These calculated values have been blurred a little, so none is exact.

Here the binding energy Eb for Sb_Si[+] + Zn_Si[-] -> (Sb_Si–Zn_Si)[0] (> 0 is attractive) for Sb on Si's site next to Zn on Si's site in diamond cubic Si (Fd-3m) is given by approximate HSE as 1.68 eV.
With exchange and correlation described by approximate HSE, the binding energy Eb for S_Si[0] + Sn_Si[0] -> (S_Si–Sn_Si)[0] (> 0 is attractive) for a S substitutional complexed with a Sn substitutional (S_Si–Sn_Si) in Si is about 0.31 eV.
Our approximate HSE estimate of the binding energy Eb for In_Ga[0] + Si_Ga[+] -> (In_Ga–Si_Ga)[+] (> 0 is attractive) for Ga-site In complexed with Ga-site Si (In_Ga–Si_Ga) in gallium arsenide GaAs is about 0.36 eV.
The short answer is that the approximate r²SCAN binding energy Eb for Zn_Ga[-] + V_Ga[2-] -> (Zn_Ga–V_Ga)[3-] (> 0 is attractive) for Ga-site Zn complexed with the Ga vacancy (Zn_Ga–V_Ga) in gallium arsenide GaAs (remark: Zn_Ga–v_Ga can rearrange into a lower defect; v_Ga can rearrange into a lower defect) is about -0.24 eV.
